Within ML-DFT (r2SCAN), orthorhombic NbBaRbO4 (Pnma) is found to have an electronic part of the relative permittivity at the r²SCAN level of 3.12.